Estimated by a model fitted to DFT

P21/m Ir4Si5(001) on Cmcm ZrSi(010)
functional: surrogate r²SCAN+rVV10
separation work: 3.19 J/m²

vanadium(110) in contact with zircon-type zirconium silicate (100)
functional: surrogate r²SCAN+rVV10
remark: this method failed a lab check: a work of adhesion's change between two substrates
ideal work of separation (W_sep): 1.82 J/m²

Fd-3m Si(110) on Fd-3m Bi2Sn2O7(110)
functional: surrogate r²SCAN+rVV10
separation work: 1.52 J/m²

Fd-3m MgAl2O4(100) on Pm-3m CsPbCl3(100)
functional: surrogate r²SCAN+rVV10
separation work: 0.85 J/m²

cubic PmPo(100) on top of rock-salt mercury polonide (110)
functional: surrogate r²SCAN+rVV10
separation work: 1.19 J/m²

C49 zirconium disilicide (021) on top of delafossite PtCoO2(11-20)
functional: surrogate r²SCAN+rVV10
separation work: 3.04 J/m²

orthorhombic Ag2BaSnS4(100) on top of rhombohedral Ge4As2Te7(0001)
functional: surrogate r²SCAN+rVV10
separation work: 0.32 J/m²

I-4 Ti3Ge(110) on P3121 BeF2(10-10)
functional: surrogate r²SCAN+rVV10
remark: this method failed a lab check: work of separation
separation work: 1.11 J/m²

cubic cobalt disilicide (110) on top of anti-ThCr2Si2-type Gd2BiO2(001)
functional: surrogate r²SCAN+rVV10
separation work: 2.57 J/m²

titanium aluminide (101) in contact with zircon-type hafnium silicate (100)
functional: surrogate r²SCAN+rVV10
remark: this method failed a lab check: a work of adhesion's change between two substrates
ideal work of separation (W_sep): 1.24 J/m²

A15 Nb3Au(111) on top of cubic ceria(111)
functional: surrogate r²SCAN+rVV10
remark: this method failed a lab check: work of separation
separation work: 2.53 J/m²

I4/mcm Ba3SiO5(110) on P2/c YTaO4(001)
functional: surrogate r²SCAN+rVV10
separation work: 1.86 J/m²

beryllium(0001) in contact with C40-type vanadium disilicide (11−21)
functional: surrogate r²SCAN+rVV10
remark: this method has passed no lab check, and failed one on pairs that react
ideal work of separation (W_sep): 2.77 J/m²

cubic CoGa(110) on top of orthorhombic disilicon dinitride oxide (110)
functional: surrogate r²SCAN+rVV10
remark: this method failed a lab check: work of separation
separation work: 1.52 J/m²

cubic SiC2N4(100) on top of cubic strontium telluride (100)
functional: surrogate r²SCAN+rVV10
separation work: 0.77 J/m²

tetragonal bismuth oxyiodide (001) on top of tetragonal BaZrN2(001)
functional: surrogate r²SCAN+rVV10
separation work: 0.61 J/m²

rhombohedral RbHoO2(10-14) on top of orthorhombic aluminum tantalate (010)
functional: surrogate r²SCAN+rVV10
separation work: 1.18 J/m²

monoclinic titanium monoxide (20-1) on top of bcc molybdenum(100)
functional: surrogate r²SCAN+rVV10
separation work: 3.07 J/m²

cubic zinc gallate (100) on top of rhombohedral LaCuO2(01-12)
functional: surrogate r²SCAN+rVV10
separation work: 1.63 J/m²

tetragonal zirconium monosulfide (001) on top of hexagonal strontium(10-10)
functional: surrogate r²SCAN+rVV10
separation work: 0.97 J/m²

I4/m Hf5Te4(110) on Im-3m Nb(110)
functional: surrogate r²SCAN+rVV10
separation work: 2.32 J/m²

I4/mmm Y2BiO2(001) on Pm-3m TbMg(110)
functional: surrogate r²SCAN+rVV10
separation work: 1.99 J/m²

I4/mmm ZrH2(112) on P42/mnm TaO2(100)
functional: surrogate r²SCAN+rVV10
separation work: 1.78 J/m²

Pnma NiGe(001) on Cmcm VB(111)
functional: surrogate r²SCAN+rVV10
separation work: 3.28 J/m²

P-31c Ti3O(0001) on Cmce Ba5Sb4(201)
functional: surrogate r²SCAN+rVV10
remark: this method failed a lab check: work of separation
separation work: 1.91 J/m²

zirconium(0001) in contact with Hf-terminated orthorhombic perovskite-type strontium hafnate (101)
functional: surrogate r²SCAN+rVV10
remark: this method failed a lab check: a work of adhesion's change between two substrates
ideal work of separation (W_sep): 1.99 J/m²

tetragonal Rb2HgO2(001) on top of cubic barium stannate (110)
functional: surrogate r²SCAN+rVV10
separation work: 0.38 J/m²

Au(001) on Bi2O3(−101) (bismite structure)
functional: surrogate r²SCAN+rVV10
remark: this method failed a lab check: a work of adhesion's change between two substrates
ideal work of separation (W_sep): 0.81 J/m²

rhombohedral PdCoO2(01-12) on top of rhombohedral Ba2BiSbO6(10-14)
functional: surrogate r²SCAN+rVV10
remark: this method failed a lab check: work of separation
separation work: 1.17 J/m²

strontium(001) in contact with scheelite-type hafnium germanate (001)
functional: surrogate r²SCAN+rVV10
remark: this method failed a lab check: a work of adhesion's change between two substrates
ideal work of separation (W_sep): 2.23 J/m²

cerium(111) in contact with boron nitride (0001) (layered boron nitride type)
functional: surrogate r²SCAN+rVV10
remark: this method failed its lab check
ideal work of separation (W_sep): 0.33 J/m²

hexagonal Ta2GaC(0001) on top of marcasite-type nickel diantimonide (101)
functional: surrogate r²SCAN+rVV10
separation work: 3.08 J/m²